Formula  Space group  Method  Result
(NO2)IrF6  Cmmm, no. 65  ML-r2SCAN+rVV10 shifted to the HSE06 gap  n(589 nm) 1.99
Sc8Sn3TeP3N  R-3m  ML-r2SCAN  figure of merit ρ0λ 25.9 ×10⁻¹⁶ Ω m²